Machine-learning estimates, not calculations

| Formula | Method | Work of separation [J/m²] |
|---|---|---|
| orthorhombic CaAg(111) on cubic SrMg(110) | ML-r2SCAN+rVV10 | 1.1 |